Estimated by a model fitted to DFT

ML-HSE06 gives C on the O sublattice with one Cu atom in place of a host Hf atom as its nearest neighbour in baddeleyite-type HfO2 an energy released by the reaction C_O(+3) + Cu_Hf(-2) → C_O–Cu_Hf(+1) of 4.47 eV. surrogate HSE06 gives a complex of Cl at a site normally held by C and a single Ti atom replacing Si at nearest-neighbour separation in 4H-SiC a binding energy (positive if they attract) (between neutral defects) of 1.44 eV.